# Learned estimates of DFT results for real and hypothetical materials (not calculations)

Within ML-r2SCAN with HSE06 band edges, a N-on-O antisite (NO) in Ca4As6ON12 (I-43m) (remark: further charges may be stable) is found to have a transition level above valence band (0/-1) of 1.28 eV.
Within ML-r2SCAN, Pb6LaO7Br (Cmcm) is found to have a mean lattice thermal conductivity with one isotope of each element at 300 K by the Boltzmann equation in r2SCAN of 1.86 W/(m K).
Within ML-r2SCAN+D3, melt-quenched amorphous gallium-arsenic-antimony-selenium (24 at.% Ga, 8 at.% As, 16 at.% Sb and 52 at.% Se) (remark: a learned potential made the glass) is found to have a predicted gap without tail states of 1.68 eV.
Within ML-r2SCAN, melt-quenched amorphous Si14.6Al13.1Ta8.8O48.9N14.6 (remark: a learned potential made the glass) is found to have a predicted gap with tail states of 2.82 eV.
Within ML-r2SCAN, Cs2As2O5 (P1) is found to have an electronic permittivity by r2SCAN of 2.66.
Within ML-r2SCAN and r2SCAN+rVV10, KH (Cmcm) is found to have a static dielectric constant of 6.49.
Sr16Sb4Br15Cl5 (I-42m) was studied in ML-r2SCAN+rVV10, where its bulk modulus equals 25.7 GPa.
Ba3LaPd2 (C2/m) was studied in ML-r2SCAN+rVV10, where its formation energy equals -0.44 eV per atom.
the RaNa2Te2(001) surface (P2/m) was studied in ML-r2SCAN, where its surface energy equals 0.31 J/m².
SrTi0.5Sn0.5O3/KNb0.5Ta0.5O3, strained to SrTiO3 (001) was studied in an ML model of a dielectric-dependent hybrid+SOC (remark: this method failed a lab check), where its hole barrier from the first layer into the second equals -0.21 eV.
Within ML-r2SCAN, SrF2 (Pnma) (remark: without LO-TO splitting) is found to have a highest zone-center phonon of 361 cm⁻¹.
amorphous Sb oxynitride with 5% N was studied in an ML model of a learned potential, where its density equals 4.68 g/cm³.
La4HfMg4ZrNi4 (Cmmm) was studied in ML-r2SCAN, where its formation energy equals -0.21 eV per atom.
a WN/Cd2SeTe(001) stack was studied in ML-r2SCAN, where its interface energy equals -0.66 J/m².
Ag(001) on Sn-ended SrSnO3(010) (orthorhombic perovskite structure) was studied in ML-r2SCAN+rVV10 with HSE06 band edges, where its electron barrier equals 0.96 eV.
Within ML-r2SCAN, Y2Au4SnAl3 (P-4m2) is found to have a predicted band gap of 0.00 eV.
Within ML-r2SCAN, the (023) surface of CaAl3(NO2)F12 (Cmcm) is found to have a surface energy of 0.62 J/m².
Ti2Pd on Si(110) was studied in ML-r2SCAN, where its interface energy equals 0.03 J/m².
Zr3TeCl7 (P3m1) was studied in ML-r2SCAN+rVV10, where its electron effective mass equals 5.6 electron masses.
Hf vacancy in HfAs2O5 (C2/c) was studied in ML-HSE06 (remark: further charges may be stable), where its transition level above valence band (0/-1) equals 1.15 eV.
Within ML-r2SCAN, a neutral N vacancy defect (VN) in Na2CaThTi4N8 (P-3m1) (N-rich) is found to have a formation energy of 2.09 eV.
Ti2CrRh5 (Pbam) was studied in ML-r2SCAN, where its predicted band gap equals 0.00 eV.
CaPdAu5 (I-4m2) was studied in ML-r2SCAN, where its formation energy equals -0.41 eV per atom.
Within ML-r2SCAN, Sr2RhPdZn (Imm2) is found to have a plasma frequency of 4.13 eV.